Learned estimates of DFT results (not simulated directly).

ML-r2SCAN+rVV10 gives Y4P4Se7S2 (space group C2/m) a ΔH_f of -1.33 eV/atom.
ML-r2SCAN+rVV10 with HSE06 band edges gives R-3m RbLaO2(0001) on P63/mmc WSe2(0001), fit 2 a barrier height for holes going from RbLaO2 to WSe2 of 0.41 eV.
ML-r2SCAN gives ZnGa2O4 (space group Cc) an electronic contribution to the dielectric constant of 3.61.
ML-r2SCAN predicts that MgRu5 (space group C2) has an electrical resistivity at 300 K of 30.9 μΩ-cm.
ML-HSE06 on a learned potential's paths gives Sr vacancy diffusion in SrTi4O9 (space group Pmmn) (ion charge: 2, path: the easiest) a barrier height for migration of 1.52 eV.
ML-DD-RSH-CAM gives the As(Ge) defect in Ge2SeS (space group Pmc2_1) (remark: further charges may be stable) a (+/0) donor level above the valence band of 1.13 eV.
ML-HSE06 gives the Ca(Sr) defect in Sr2MgAs2 (space group Cmc2_1) (remark: further charges may be stable) a (+/0) donor level above the valence band of 0.01 eV.
ML-r2SCAN predicts that MoN on AlGaAs2(001) has an interfacial energy γ of -2.70 J m-2.